Crystal; Symmetry; Method; Result
K3CaMgBiO6; P-1; ML-r2SCAN+U; hole eff. mass 5.9 m_0
monoclinic C11Rb10Mo2O3; P2_1; ML-r2SCAN+rVV10; hole eff. mass 9.6 m_0
weberite calcium pyroantimonate; -; ML-DFT-r2SCAN; hole eff. mass 2.18 m_0
Cs6Dy21S34Cl; C2/m; ML-r2SCAN+rVV10; hole eff. mass 2.68 m_0
orthorhombic dipotassium cyanamide; Pnma; ML-HSE06 with spin-orbit coupling where it matters, averaged at 300 K, over all directions; average hole effective mass (HSE06) 3.3 m_0
KSb2AuI16Cl12; C2/c; ML-r2SCAN+rVV10; hole eff. mass 3.3 m_0
tetragonal CaAgAsO4; I-4; ML-DFT-r2SCAN; hole eff. mass 5.4 m_0
CrPaGe2O8; I-4m2; ML-r2SCAN+U; hole eff. mass 3.6 m_0